Estimates for ideal, clean interfaces

LaGaO₃(100) with a Co₂FeSi(110) overlayer; ML-r2SCAN+rVV10 (remark: this method failed a lab check: work of separation); work of separation 2 J/m²
NbPd₃(112) with a PdHg(110) overlayer; ML-r2SCAN+rVV10; work of separation 2.91 J/m²
1T'-MoTe₂(001) with a Ta₅Si₃(101) overlayer; ML-r2SCAN+rVV10; work of separation 1.65 J/m²
R-3m YOF(0001) on R-3 MgPSe3(0001); ML-r2SCAN+rVV10; work of separation 0.35 J/m²